{"compound": "melt-quenched amorphous Sc–Sn–O–N (42.5 at.% Sc, 1.8 at.% Sn, 32.9 at.% O and 22.9 at.% N)", "method": "ML-r2SCAN with HSE06's shift", "remark": "a learned potential made the glass; this method failed a lab check", "estimated Tauc gap [eV]": 3.30}